Surrogate-model predictions

4H-SiC, Cl at a site normally held by C and the Sc-on-Si substitution side by side
functional: ML-estimated HSE06
remark: shallow levels aren't counted
energy of the 0/-1 transition above the valence band top: 2.84 eV

alpha-Al2O3 (R-3c), substitutional Se on the O site and substitutional I on the O site on neighbouring sites
functional: ML-estimated HSE06
remark: shallow levels aren't counted
transition level for +1/-1 relative to the VBM: 7.22 eV